Estimated by a model fitted to DFT

[surrogate r2SCAN] SiO2 (P3221), interstitial Pd diffusion, α-quartz, charge +2: kinetic barrier to long-range diffusion = 0.51 eV
[surrogate r2SCAN] monoclinic ZrO2, 0 state of mobile interstitial Te: migration energy = 1.95 eV